Surrogate-model predictions

Task: estimate the estimated r²SCAN+rVV10 result for Ni₂Si(100) covered by Pt(111) (remark: this method has passed no lab check, and failed one on pairs that react).
Answer: work of separation 3.98 J m⁻²